Wherever a method is named below, the value is a machine-learned estimate of what it would give, not a calculation or measurement. Some random noise has been added.

The predicted binding energy Eb for neutral pair from neutral constituents (energy cost of separating the pair) for S on C's site next to interstitial F in 3C-SiC (F-43m), using ML-HSE06 hybrid DFT, is about 2.47 eV.
The ML-HSE06 hybrid DFT data give the binding energy (positive if they attract) (between neutral defects) for Scᵢ-C_W in tungstenite (tungsten(IV) sulfide) (P6₃/mmc, hexagonal) as 2.6 eV.
Density functional theory with ML-HSE06 hybrid DFT puts the pairing energy (energy released on pairing) for neutral pair from neutral constituents for a defect pair of a zirconium monovacancy and a substitutional strontium impurity at the zirconium site in HfZrO4 (HZO) (Pc, ordered alloy) at -0.5 eV.
Based on ML-HSE06 hybrid DFT, the Eb (neutral defects, positive means attraction) for Au_Al-Mg_Al in B3 AlAs is estimated at 0.6 eV.
